Machine-learning estimates, not calculations

Compound  Method  Separation work [J m⁻²]
Cmcm SrSn(010) on R-3m Sb(0001)  estimated r2SCAN+rVV10  0.7
tetragonal AgIn5Se8 (001) on an orthorhombic BaTiO3 (010) substrate  estimated r2SCAN+rVV10  0.4
orthorhombic CoGe2 (111) on a hexagonal Hf (10-11) substrate  estimated r2SCAN+rVV10  3.8
P6/mmm ZrB2(10-11) on Pm-3m TiRu(110)  estimated r2SCAN+rVV10  4.8
orthorhombic CuTe (001) on a cubic LaNi2 (111) substrate  estimated r2SCAN+rVV10  1.6
cubic KZnF3 (100) on a chalcopyrite MgGeAs2 (001) substrate  estimated r2SCAN+rVV10  1.3
cubic LiZn (110) on a monoclinic Nb2Se3 (10-1) substrate  estimated r2SCAN+rVV10  1.1
Fd-3m LaRh2(110) on Pm-3m PrMg(100)  estimated r2SCAN+rVV10  3.1